Surrogate-model predictions

estimated r²SCAN run on Ti [P63/mmc], As migration by the vacancy mechanism, hcp, on Ti's site, paired with a vacancy of Ti finished: migration barrier = 1.01 eV
surrogate HSE run on zircon-type HfSiO4, Cu–N defect pair (Cu_Si–N_O) finished: binding energy for Cu_Si (q = -3) + N_O (q = -1) -> (Cu_Si-N_O) (q = -4) (positive means attraction) = -1.61 eV
ML-HSE run on bixbyite In2O3 [#206], P–Cl defect pair (P_In–Cl_i) (remark: shallow levels aren't counted) finished: E(3+/+) - E_VBM = 1.9 eV
ML-estimated HSE run on α-quartz SiO2 [#154], N–Nb defect pair (N_O–Nb_Si) (remark: shallow levels aren't counted) finished: E(+/0) - E_VBM = 1.72 eV
ML-estimated HSE run on C [#227], B–Si defect pair (B_C–Si_C) finished: binding energy for E_F at the CBM (positive means attraction) = -1.37 eV
surrogate HSE run on m-HfO2, Nb–F defect pair (Nb_Hf–F_i) finished: binding energy for Nb_Hf (q = -1) + F_i (q = -1) -> (Nb_Hf-F_i) (q = -2) (positive means attraction) = -0.03 eV
ML-r²SCAN run on SiC [P63mc], Zn migration by the vacancy mechanism, 4H, on C's site, paired with a vacancy of C, charge +2 finished: migration barrier = 4.32 eV
surrogate HSE run on α-Al2O3 [#167], Re–Ti defect pair (Re_Al–Ti_Al) finished: binding energy for Re_Al (q = -1) + Ti_Al (q = -1) -> (Re_Al-Ti_Al) (q = -2) (positive means attraction) = 0.4 eV